Crystal; Space group; Case; Functional; Remark; Result
Tl₃TeI; R3; -; ML-r2SCAN+rVV10; -; estimated band gap 1.4 eV
Fm-3m KF(100) on Fm-3m KCl(100); -; -; ML-r2SCAN+rVV10 with HSE06 band edges; -; valence offset (film less substrate) -1.1 eV
InAlSb (In fraction 0.4375)/In₀.₅Ga₀.₅As₀.₈₇₅Sb₀.₁₂₅ heterojunction on GaSb(001); -; -; ML-HSE06 with spin–orbit coupling; this method failed a lab check; hole barrier from the first layer into the second 0.2 eV
amorphous B₄Ti₄₆W₅₀; -; -; ML-r²SCAN; "a learned potential made the glass; the modulus is about 15% above a fully relaxed glass's"; Young's modulus 139 GPa
ScIF₂; P4₂/mnm; -; ML-HSE; -; estimated band gap 3.4 eV
NaZn₂Br₂F₃; Imm2; -; ML-HSE; -; estimated band gap 4.4 eV
YMg₃Al₃N₇; Cm; magnesium vacancy hopping, ion charge: 2, path: the easiest; ML-HSE06 on a learned potential's paths; -; migration barrier 1.3 eV
Sn₃SbTe₆; R-3m; -; ML-rev-vdW-DF2; -; estimated band gap 0.0 eV